- intermetallic ThZn2 in Imma: ML-r2SCAN absorption of a small sphere in water (700 to 1350 nm) 3.92 μm²/μm³
- CeMg2Zr2Be8Al6 in Pbam: ML-r2SCAN absorption of a small sphere in water (700 to 1350 nm) 4.48 μm²/μm³
- ScN4Mo5 in P4/mmm: ML-r2SCAN absorption of a small sphere in water (700 to 1350 nm) 3.74 μm²/μm³
- Y9HfZr3Sc3Os8 in Cm: ML-r2SCAN absorption of a small sphere in water (700 to 1350 nm) 4.89 μm²/μm³
- Y4IrAl in F-43m: ML-r2SCAN absorption of a small sphere in water (700 to 1350 nm) 5.86 μm²/μm³
- Cu2O3Zn3 in P-62m: ML-r2SCAN absorption of a small sphere in water (700 to 1350 nm) 5.61 μm²/μm³
- ordered Al0.5In0.5Rh in P312: ML-r2SCAN absorption of a small sphere in water (700 to 1350 nm) 6.46 μm²/μm³
- intermetallic Y3Rh2Pt in P-3m1: ML-r2SCAN absorption of a small sphere in water (700 to 1350 nm) 6.36 μm²/μm³
- Nb4AsPSe2 in P2/m: ML-r2SCAN+rVV10 absorption of a small sphere in water (700 to 1350 nm) 5.37 μm²/μm³
- LaLuSn4PdAu in Immm: ML-r2SCAN absorption of a small sphere in water (700 to 1350 nm) 4.87 μm²/μm³
- Mg3NbZn2In3NiPt in P1: ML-r2SCAN absorption of a small sphere in water (700 to 1350 nm) 4.24 μm²/μm³
- LaPd2SiP in I4mm: ML-r2SCAN absorption of a small sphere in water (700 to 1350 nm) 8.40 μm²/μm³
- Sc15Al9Si14Ge6Rh32 in R3m: ML-r2SCAN absorption of a small sphere in water (700 to 1350 nm) 4.64 μm²/μm³
- intermetallic Mg2HfPd3 in Cmmm: ML-r2SCAN absorption of a small sphere in water (700 to 1350 nm) 5.30 μm²/μm³
- MgLa2Cu2Au2Si4 in Immm: ML-r2SCAN absorption of a small sphere in water (700 to 1350 nm) 6.93 μm²/μm³
- barium nickel gallium oxide Ba3Ni2GaO9 in P-3m1: ML-r2SCAN+U absorption of a small sphere in water (700 to 1350 nm) 15.1 μm²/μm³
- LaMgGaB2Ru4 in P2/m: ML-r2SCAN absorption of a small sphere in water (700 to 1350 nm) 6.32 μm²/μm³
- zinc gallium germanide ZnGa6Ge in P-1: ML-r2SCAN absorption of a small sphere in water (700 to 1350 nm) 2.00 μm²/μm³
- intermetallic Ag2GaV in C2/m: ML-r2SCAN absorption of a small sphere in water (700 to 1350 nm) 4.12 μm²/μm³
- intermetallic Sc2Nb3Zn3 in Amm2: ML-r2SCAN absorption of a small sphere in water (700 to 1350 nm) 4.17 μm²/μm³
- CaFeMo4As5 in P3: ML-r2SCAN absorption of a small sphere in water (700 to 1350 nm) 3.71 μm²/μm³
- Zr5Pt5C2Se6 in C2/m: ML-r2SCAN absorption of a small sphere in water (700 to 1350 nm) 4.92 μm²/μm³
- intermetallic Ca4Y2Rh3Au3 in Fm-3m: ML-r2SCAN absorption of a small sphere in water (700 to 1350 nm) 5.08 μm²/μm³
- scandium chromium silicide Sc6CrSi2 in P-62m: ML-r2SCAN absorption of a small sphere in water (700 to 1350 nm) 5.66 μm²/μm³